The numbers that follow are not calculations or measurements: all are machine-learned estimates of what the specified method would give. Some random noise has been added.

Within the estimated r2SCAN approximation, the segregation energy (negative when the best interface site is more stable than a site inside the semiconductor) for the B_i defect at an interface site in the ScNi2Ga/Ge(001) stack (remark: an idealized interface) takes the value -2.3 eV.
System: Al occupying one Ge site where PtSi (MnP type) meets Ge(111) (remark: an idealized interface); functional: estimated r2SCAN; segregation energy: -1.3 eV.
For the segregation energy (dopant energy at the best interface site minus that inside the semiconductor) for substitutional Sb on the Si site at the interface of Ta2B (relaxed from COD 1511330) on Si(001) (remark: an idealized interface), the estimated r2SCAN value is -0.2 eV.
For a system consisting of Se occupying one Si site at the Si(110) face beneath a layer of NiSi2 (fluorite type) (remark: an idealized interface), the estimated r2SCAN solute segregation energy (energy with the dopant at its preferred interface site less that with it in the semiconductor) is -1.64 eV.
As for substitutional Mg at the buried interface of In-covered Si(110) (remark: an idealized interface), the interfacial segregation energy with estimated r2SCAN comes out at about -2.4 eV.
The entry for NiSi2 on SiGe(001) with an extra C atom between lattice sites at the interface (remark: an idealized interface) records the estimated r2SCAN dopant segregation energy as -1.07 eV.
In the estimated r2SCAN description of an extra Cl atom between lattice sites at the Si(001) face beneath a layer of ScB12 (remark: an idealized interface), the segregation energy (final minus initial energy as the dopant leaves the semiconductor interior for the best interface site) is -4.3 eV.
In the estimated r2SCAN description of V3Rh on Ge(111) with substitutional Ga at the interface (remark: an idealized interface), the segregation energy (dopant energy at the best interface site minus that inside the semiconductor) is -0.7 eV.
The table lists the estimated r2SCAN dopant segregation energy for S substituting for Ge in the interfacial region of amorphous Lu2O3/Ge(001) (remark: an idealized interface; a learned potential made the glass) as about -0.63 eV.
For the segregation energy per atom (most stable interface position minus a position inside the semiconductor) for Se on a host lattice site at the interface of Si(111) with an overlayer of ErAu (remark: an idealized interface), the estimated r2SCAN value is -3.8 eV.
